Properties predicted by machine learning (not simulated directly):

Within ML-HSE06, orthorhombic InZr3N in Cmcm, no. 63 is found to have a predicted bandgap of 0.00 eV. monoclinic gallium(III) telluride in Cc, no. 9 was studied in ML-QSGW, where its predicted bandgap equals 1.75 eV. Within ML-HSE06, BeGa2SnSb4Te9 in P-1 is found to have a predicted bandgap of 0.82 eV. Within ML-HSE06, monoclinic PuPaCu2Te4 in P2/m, no. 10 is found to have a predicted bandgap of 0.00 eV. Ca2CrTaO6 in P21/c was studied in ML-HSE06, where its predicted bandgap equals 4.07 eV. Within ML-HSE06, trigonal K3FeAs2O8 in P-3m1, no. 164 is found to have a predicted bandgap of 3.54 eV. trigonal AcH2At in P-3m1, no. 164 was studied in ML-GW (G₀W₀@r2SCAN), where its predicted bandgap equals 4.10 eV. Within ML-HSE06, cubic Mo3Nd2O12 in Ia-3d, no. 230 (remark: 4f levels left out) is found to have a predicted bandgap of 5.36 eV. Within ML-G0W0 with spin-orbit coupling, Ruddlesden–Popper Zr2Ba3O7 is found to have a predicted bandgap of 5.23 eV. Within ML-HSE06, monoclinic B18H16ClNO in P21, no. 4 is found to have a predicted bandgap of 5.12 eV. Zn3GaN3 in Pmn21 was studied in ML-HSE06, where its predicted bandgap equals 1.08 eV. cubic InTiBa2O6 in Fm-3m, no. 225 was studied in ML-HSE06, where its predicted bandgap equals 0.00 eV.